Q: What does ML-r2SCAN give for Hf4InSeN2 (P-6m2)?
A: The ħω_p is 3.77 eV.

Q: What does ML-r2SCAN give for orthorhombic Sm7Bi2B14PPd22 (Fddd)?
A: The ħω_p is 2.50 eV.

Task: estimate the ML-r2SCAN result for trigonal Ta2Sb3W10N9 (P3m1).
Answer: ħω_p 2.89 eV

Task: estimate the ML-r2SCAN+U result for orthorhombic PtBiTl2Mn3O13 (Cmmm).
Answer: ħω_p 1.32 eV

Task: estimate the ML-r2SCAN result for hexagonal AuPt5Pd2VAm (P6/mmm).
Answer: ħω_p 3.61 eV

Task: estimate the ML-r2SCAN result for cubic Pd27Fe3In5Hf6Ho3 (F-43m).
Answer: ħω_p 2.29 eV

Task: estimate the ML-r2SCAN result for triclinic RhIrGa4In6Al6 (P1).
Answer: ħω_p 4.33 eV

Task: estimate the ML-r2SCAN result for orthorhombic ZnCu5Fe6 (Immm).
Answer: ħω_p 5.91 eV

Task: estimate the ML-r2SCAN result for CuPd5Mg4 (C2/m).
Answer: ħω_p 5.94 eV

Q: What does ML-r2SCAN give for monoclinic Fe12Tb2P7 (Pm)?
A: The ħω_p is 1.20 eV.

Q: What does ML-r2SCAN+rVV10 give for CoRhBi4 (P2/m)?
A: The ħω_p is 3.62 eV.

Task: estimate the ML-r2SCAN result for monoclinic NiCoCu (C2).
Answer: ħω_p 5.85 eV